Surrogate-model predictions

| Crystal | Method | Remark | Interfacial work of separation [J m-2] |
|---|---|---|---|
| NiF2(110)/CdTe(110) junction | estimated r2SCAN+rVV10 | - | 0.62 |
| Hf3AlN(021)/Co2AlSi2(0001) junction | estimated r2SCAN+rVV10 | - | 3.86 |
| Ba2PCl(10-14)/Ag2SiS3(001) junction | estimated r2SCAN+rVV10 | - | 0.97 |
| Pm-3n Nb3Te(100) on F-43m AlAs(100) | estimated r2SCAN+rVV10 | this method failed a lab check: work of separation | 2.43 |
| TiC(100)/PdTe2(0001) junction | estimated r2SCAN+rVV10 | - | 0.81 |
| Pb(110)/Ca2Ge(100) junction | estimated r2SCAN+rVV10 | this method failed a lab check: work of separation | 1.21 |
| P6/mmm SrAg5(0001) on P4/nmm PrOBr(001) | estimated r2SCAN+rVV10 | this method failed a lab check: work of separation | 0.4 |
| interface between TiN(001) and S-terminated 211 MAX-structured Ti2SC(0001) | estimated r2SCAN+rVV10 | this method has passed no lab check, and failed one on pairs that react | 1.58 |
| BaSiO3(001)/SrMg2N2(10-11) junction | estimated r2SCAN+rVV10 | - | 0.67 |
| LaCu2(10-11)/SrGa4O7(110) junction | estimated r2SCAN+rVV10 | this method failed a lab check: work of separation | 2.12 |
| I4/mcm Hf2Ge(112) on Pnnm FeSe2(010) | estimated r2SCAN+rVV10 | this method failed a lab check: work of separation | 2.39 |
| R32 Ni3Se2(10-11) on Fd-3m ZnAl2O4(110) | estimated r2SCAN+rVV10 | this method failed a lab check: work of separation | 0.9 |
| Al(100)/MnTe(10-10) junction | estimated r2SCAN+rVV10 | this method failed a lab check: work of separation | 0.63 |
| β-Co(110)/Gd2BiO2(001) junction | estimated r2SCAN+rVV10 | - | 2.87 |
| RuSb2(010)/Mg2GeO4(111) junction | estimated r2SCAN+rVV10 | - | 1.76 |
| P6/mmm LaCu2(10-11) on P4/mmm NbIr(100) | estimated r2SCAN+rVV10 | - | 3.83 |